compound	symmetry	method	birefringence at 589 nm
CdScNa2Se7	Ibam, no. 72	ML-r2SCAN+rVV10 shifted to the HSE06 gap	1.1
ReIn2SrF8	Pmmm, no. 47	ML-r2SCAN shifted to the HSE06 gap	0.13
PbHgRbF6	C2, no. 5	ML-r2SCAN shifted to the HSE06 gap	0.11
C15H13ClN4Te	P-1, no. 2	ML-r2SCAN+rVV10 shifted to the HSE06 gap	0.8
CoAs3O9	Pna2_1, no. 33	ML-r2SCAN+U shifted to the HSE06 gap	0.08
H2Cs2IrO4	P312, no. 149	ML-r2SCAN shifted to the HSE06 gap	0.4
WCo2Sr3O9	Pc, no. 7	ML-r2SCAN+U shifted to the HSE06 gap	0.10
NiLi4F6	R-3c, no. 167	ML-r2SCAN+U shifted to the HSE06 gap	0.007
InRb3P2	P-1, no. 2	ML-r2SCAN+rVV10 shifted to the HSE06 gap	0.5
LaTlGeS4	P2_1, no. 4	ML-r2SCAN+rVV10 shifted to the HSE06 gap	0.09
RhN5H12OBr3	I4mm, no. 107	ML-r2SCAN+rVV10 shifted to the HSE06 gap	0.14
C6H14Cl4P2Pd	P-1, no. 2	ML-r2SCAN+rVV10 shifted to the HSE06 gap	0.14